A P substitutional on Si (P_Si) in Cu2MgSiSe3S (space group Cm, #8) was studied in ML-HSE06 hybrid DFT (remark: further charges may be stable), where its transition level below conduction band (+1/0) equals 0.91 eV.

Within ML-HSE06 hybrid DFT, a missing P atom (v_P) in NaPS (space group Pnma, #62) (remark: further charges may be stable) is found to have a transition level below conduction band (+1/0) of 1.47 eV.

Within ML-r2SCAN+rVV10 with HSE06 band edges, a Tb substitutional on Ca (Tb_Ca) in Ba2CaIn2As4 (space group C2/m, #12) (remark: further charges may be stable; 4f levels left out) is found to have a transition level below conduction band (+1/0) of 0.03 eV.

Se on As's site in MgAs2 (space group I4122) was studied in ML-HSE06 hybrid DFT (remark: further charges may be stable), where its transition level below conduction band (+1/0) equals 0.13 eV.

Sr on Ag's site in AgTaS3 (space group Cmcm) was studied in ML-HSE06 hybrid DFT (remark: further charges may be stable), where its transition level below conduction band (+1/0) equals 0.02 eV.

Ga on the Mg site (Ga_Mg) in MgGaPSe (space group R3m, #160) was studied in ML-HSE06 hybrid DFT (remark: further charges may be stable), where its transition level below conduction band (+1/0) equals 0.02 eV.

A Sn substitutional on Sb (Sn_Sb) in Ba2YSbO6 (space group Fm-3m, #225) was studied in ML-HSE06 hybrid DFT (remark: further charges may be stable), where its transition level below conduction band (+1/0) equals 5.27 eV.

A Se interstitial (Se_i) in CdSe (space group P6_3mc, #186) was studied in ML-r2SCAN+rVV10 with HSE06 band edges (remark: further charges may be stable), where its transition level below conduction band (+1/0) equals 1.19 eV.

An O interstitial (O_i) in CaY2O4 (space group Fd-3m, #227) was studied in ML-HSE06 hybrid DFT (remark: further charges may be stable), where its transition level below conduction band (+1/0) equals 5.00 eV.

Al on Zn's site in Zn4Te3Se (space group P-4m2) was studied in ML-r2SCAN with HSE06 band edges (remark: further charges may be stable), where its transition level below conduction band (+1/0) equals 0.01 eV.

W on the Te site (W_Te) in MgWTeO6 (space group C2, #5) was studied in ML-HSE06 hybrid DFT (remark: further charges may be stable), where its transition level below conduction band (+1/0) equals 1.08 eV.

Within ML-r2SCAN with HSE06 band edges, Li in an interstitial position (Li_i) in MoO3 (space group P2_1/c, #14) (remark: further charges may be stable) is found to have a transition level below conduction band (+1/0) of 0.07 eV.

O on N's site in MgZrN2 (space group R-3m) was studied in ML-HSE06 hybrid DFT (remark: further charges may be stable), where its transition level below conduction band (+1/0) equals 0.00 eV.

A La substitutional on Sr (La_Sr) in Li3SrP2 (space group C2/m, #12) was studied in ML-HSE06 hybrid DFT (remark: further charges may be stable), where its transition level below conduction band (+1/0) equals 0.05 eV.

A Pb substitutional on Tl (Pb_Tl) in TlHCO2 (space group Pnna, #52) was studied in ML-HSE06 hybrid DFT (remark: further charges may be stable), where its transition level below conduction band (+1/0) equals 0.89 eV.

Sn on the Mg site (Sn_Mg) in Mg2SnSiP4 (space group I-4, #82) was studied in ML-HSE06 hybrid DFT (remark: further charges may be stable), where its transition level below conduction band (+1/0) equals 0.62 eV.

Within ML-r2SCAN with HSE06 band edges, a La substitutional on Sr (La_Sr) in Sr2As2O5 (space group Ima2, #46) (remark: further charges may be stable) is found to have a transition level below conduction band (+1/0) of 0.90 eV.

Within ML-r2SCAN with HSE06 band edges, F on O's site in Hf3SnO8 (space group P2) (remark: further charges may be stable) is found to have a transition level below conduction band (+1/0) of 0.91 eV.

Within ML-DD-RSH-CAM, a Ga substitutional on In (Ga_In) in Sc7In24AlS48 (space group R3, #146) (remark: further charges may be stable) is found to have a transition level below conduction band (+1/0) of 2.06 eV.

Within ML-HSE06 hybrid DFT, interstitial H in MgHg3S4 (space group P-43m) (remark: further charges may be stable) is found to have a transition level below conduction band (+1/0) of 0.00 eV.

Within ML-r2SCAN+rVV10 with HSE06 band edges, Zr on Y's site in Ca3Y2GeS4 (space group Cm) (remark: further charges may be stable) is found to have a transition level below conduction band (+1/0) of 0.06 eV.

Within ML-r2SCAN with HSE06 band edges, an Au substitutional on Ba (Au_Ba) in BaBe2N2 (space group I4/mcm, #140) (remark: further charges may be stable) is found to have a transition level below conduction band (+1/0) of 1.88 eV.

A Ga substitutional on Al (Ga_Al) in BaAl4O7 (space group Pmn2_1, #31) was studied in ML-r2SCAN with HSE06 band edges (remark: further charges may be stable), where its transition level below conduction band (+1/0) equals 5.28 eV.

An O substitutional on F (O_F) in RbHgRhF6 (space group P312, #149) was studied in ML-HSE06 hybrid DFT (remark: further charges may be stable), where its transition level below conduction band (+1/0) equals 3.03 eV.